Compound  Method  Remark  Hole barrier from the first layer into the second [eV]
GaAs0.5625P0.4375/Al0.1875Ga0.8125As0.75Sb0.25 heterojunction grown on Zn0.625Cd0.375Se(001)  ML-HSE06 + spin-orbit coupling  this method failed a lab check  -0.17
Al0.8125Ga0.1875P/Al0.3125Ga0.6875P heterojunction grown on Si0.25Ge0.75(001)  ML-HSE06 + spin-orbit coupling  this method failed a lab check  -0.31
In0.9375Ga0.0625As/In0.625Ga0.375As heterojunction grown on GaAs0.0625P0.9375(001)  ML-HSE06 + spin-orbit coupling  this method failed a lab check  0.10
In0.5625Ga0.4375As0.875P0.125/In0.625Al0.375As heterojunction grown on InP0.75Sb0.25(001)  ML-HSE06 + spin-orbit coupling  this method failed a lab check  0.20
In0.25Ga0.75P/In0.75Al0.25P heterojunction grown on InP(110)  ML-HSE06 + spin-orbit coupling  this method failed a lab check  0.32
In0.9375Ga0.0625P/In0.3125Al0.6875As heterojunction grown on InP(110)  ML-HSE06 + spin-orbit coupling  this method failed a lab check  -0.16
Cd0.9375Mg0.0625Se/GaSb heterojunction grown on GaSb(001)  ML-HSE06 + spin-orbit coupling  this method failed a lab check  -1.48
In0.5Ga0.5As/In0.5Al0.375Ga0.125As0.875Sb0.125 on GaSb(110)  ML-HSE06 + spin-orbit coupling  this method failed a lab check  0.09
Zn0.4375Cd0.5625S/In0.1875Al0.8125As0.5625Sb0.4375 on ZnSe0.75Te0.25(110)  ML-HSE06 + spin-orbit coupling  this method failed a lab check  -1.78
Hg0.1875Zn0.8125Se/Cd0.1875Mg0.8125Se0.8125Te0.1875 heterojunction grown on GaAs(110)  ML-HSE06 + spin-orbit coupling  this method failed a lab check  0.15
In0.125Al0.1875Ga0.6875As/Al0.125Ga0.875P heterojunction grown on In0.25Ga0.75As(001)  ML-HSE06 + spin-orbit coupling  this method failed a lab check  0.15
AlSb/Al0.9375Ga0.0625Sb on GaSb(001)  ML-HSE06 + spin-orbit coupling  this method failed a lab check  -0.03
In0.375Al0.625As/ZnS0.25Te0.75 heterojunction grown on InP(110)  ML-HSE06 + spin-orbit coupling  this method failed a lab check  -0.02
Al0.375Ga0.625As/AlAs0.625Sb0.375 on GaAs(001)  ML-HSE06 + spin-orbit coupling  this method failed a lab check  -0.36
In0.1875Al0.8125P/Hg0.3125Zn0.6875S0.0625Se0.9375 heterojunction grown on GaAs(001)  ML-HSE06 + spin-orbit coupling  this method failed a lab check  -0.23
In0.1875Ga0.8125As0.0625Sb0.9375/Al0.75Ga0.25As0.625P0.375 heterojunction grown on GaSb(110)  ML-HSE06 + spin-orbit coupling  this method failed a lab check  0.81
In0.125Al0.8125Ga0.0625Sb/In0.1875Al0.3125Ga0.5Sb heterojunction grown on InAs(110)  ML-HSE06 + spin-orbit coupling  this method failed a lab check  -0.23
Al0.6875Ga0.3125As0.5P0.5/AlP heterojunction grown on InP(001)  ML-HSE06 + spin-orbit coupling  this method failed a lab check  0.31
Ge/In0.3125Ga0.6875As heterojunction grown on In0.277Al0.723As(110)  ML-HSE06 + spin-orbit coupling  this method failed a lab check  0.60
In0.0625Al0.875Ga0.0625As/Hg0.0625Mg0.9375S0.625Se0.375 heterojunction grown on Ge(001)  ML-HSE06 + spin-orbit coupling  this method failed a lab check  1.60
Ga0.6875Al0.3125Sb0.625P0.375/CdS on InP(001)  ML-HSE06 + spin-orbit coupling  this method failed a lab check  1.63
GaAs/GaAs0.9375Sb0.0625 heterojunction grown on GaAs(001)  ML-HSE06 + spin-orbit coupling  this method failed a lab check  -0.12
GaAs0.125Sb0.875/InAs0.25P0.75 heterojunction grown on GaSb(001)  ML-HSE06 + spin-orbit coupling  this method failed a lab check  0.69
GaAs0.9375Sb0.0625/Al0.6875Ga0.3125P heterojunction grown on GaAs(001)  ML-HSE06 + spin-orbit coupling  this method failed a lab check  0.84
CdSe/Zn0.25Mg0.75Se0.0625Te0.9375 heterojunction grown on GaSb(001)  ML-HSE06 + spin-orbit coupling  this method failed a lab check  -0.38
In0.1875Al0.6875Ga0.125As/Al0.875Ga0.125As0.75Sb0.25 heterojunction grown on Si0.25Ge0.75(110)  ML-HSE06 + spin-orbit coupling  this method failed a lab check  -0.29
In0.25Ga0.75Sb/In0.25Al0.75Sb on In0.25Al0.75Sb(001)  ML-HSE06 + spin-orbit coupling  this method failed a lab check  0.37
In0.6875Al0.3125As0.3125Sb0.6875/Zn0.5625Mg0.4375Se0.125Te0.875 heterojunction grown on GaSb(001)  ML-HSE06 + spin-orbit coupling  this method failed a lab check  0.95
MgS0.375Se0.625/In0.3125Al0.6875As0.5Sb0.5 on InAs0.6875P0.3125(001)  ML-HSE06 + spin-orbit coupling  this method failed a lab check  -2.02
AlAs0.0625P0.6875Sb0.25/In0.0625Ga0.9375As heterojunction grown on GaAs(110)  ML-HSE06 + spin-orbit coupling  this method failed a lab check  -0.37
In0.3125Ga0.6875As/In0.5Ga0.5As0.9375P0.0625 on InP(001)  ML-HSE06 + spin-orbit coupling  this method failed a lab check  0.09
In0.125Al0.3125Ga0.5625As/Ge heterojunction grown on GaAs(001)  ML-HSE06 + spin-orbit coupling  this method failed a lab check  -0.70